PbHf₀.₇₅Ge₀.₂₅O₃/BaZr₀.₅Ti₀.₅O₃, strained to K₀.₅Ag₀.₅Ta₀.₂₅Sb₀.₇₅O₃ (001) by an ML model of a dielectric-dependent hybrid + SOC (remark: this method failed a lab check) -> hole barrier from the first layer into the second 0.98 eV